# Output of a DFT surrogate for known or invented materials

When the SrTiO3/Sr0.5Ca0.5Sn0.5Ti0.5O3 heterojunction, pseudomorphic on SrZr0.75Sn0.25O3(001) is calculated with an ML model of a dielectric-dependent hybrid with spin–orbit coupling (remark: this method failed a lab check), the conduction band lineup (Sr0.5Ca0.5Sn0.5Ti0.5O3 measured from SrTiO3) is 0.9 eV. When O vacancy in CuPO2 (I-42d) is calculated with ML-HSE (remark: further charges may be stable), the acceptor level (0/1−) above Ev is 1.7 eV.